rhombohedral Mg4SeS2 (R-3m) was studied in ML-r²SCAN+rVV10, where its mean sound speed equals 3.54 km/s.

Fm-3m DyH2(111) on Pm-3n W(100) was studied in ML-r²SCAN+rVV10, where its contact potential equals -2.18 eV.

monoclinic ordered Na3GaAs0.25P1.75 (C2/m) was studied in ML-DD-r²SCANH with spin-orbit coupling, where its excess of the least direct gap over the band gap by DD-r2SCANH equals 0.023 eV.

Within ML-r²SCAN+U, NiGe2O5 (P-1) is found to have a highest phonon frequency of 874 cm-1.

orthorhombic intermetallic Ca5PtAu2 (Pbam) was studied in ML-DFT-r2SCAN, where its interband ε2 (0.5 eV) equals 62.

Pd9Sn2Bi (P4/mmm) was studied in ML-DFT-r2SCAN, where its permittivity at 633 nm (ε2) equals 35.9.

Within ML-DFT-r2SCAN, tetragonal AgCu9AlNb3ZrS16 (P-42m) is found to have a largest spin moment within a sphere of 0.47 μB.

tetragonal ordered Li2TlI2.4Br0.6 (I4/m) was studied in ML-r²SCAN+rVV10, where its highest phonon frequency equals 354 cm-1.

Within ML-DFT-r2SCAN, tetragonal ZnLaAsO (P4/nmm) is found to have an elastic constant (C33) of 89 GPa.

Within ML-DFT-r2SCAN, orthorhombic ScCu10GePd3 (Imm2) is found to have a unscreened plasma energy of free electrons of 4.28 eV.

Within ML-DFT-r2SCAN, orthorhombic Hf6O11 (hafnium oxide) (Pmm2) is found to have a refractive index of 2.43.

the cubic MgAg(111)/rhombohedral CaPtF6(01-12) contact was studied in ML-r²SCAN+rVV10 with HSE06 band edges (remark: this method failed a lab check), where its hole barrier equals 3.69 eV.